Surrogate-model predictions

1. Cu3Au(111) on Mg-ended MgB2(0001) (aluminium diboride structure): ML-estimated r²SCAN+rVV10 (remark: this method has passed no lab check, and failed one on pairs that react) W_sep 2.75 J/m^2
2. Pm-3m LaPb3(100) on R-3c Ni3C(10-14): ML-estimated r²SCAN+rVV10 W_sep 2.85 J/m^2
3. cubic ZrO2 (110)/CaNb2O6 (010) junction: ML-estimated r²SCAN+rVV10 W_sep 2.04 J/m^2
4. Cu2SnTe3 (010)/Pd2Si (11-21) junction: ML-estimated r²SCAN+rVV10 W_sep 1.1 J/m^2
5. Nb5N6 (10-10)/NbGa3 (101) junction: ML-estimated r²SCAN+rVV10 W_sep 3.1 J/m^2
6. NbSi2 (0001)/TiAl (101) junction: ML-estimated r²SCAN+rVV10 W_sep 4.19 J/m^2
7. Li(110) on Na2O(111) (antifluorite structure): ML-estimated r²SCAN+rVV10 (remark: this method failed a lab check: a work of adhesion's change between two substrates) W_sep 0.62 J/m^2
8. HgPo (100)/Ag2BaS2 (0001) junction: ML-estimated r²SCAN+rVV10 (remark: this method failed a lab check: work of separation) W_sep 0.75 J/m^2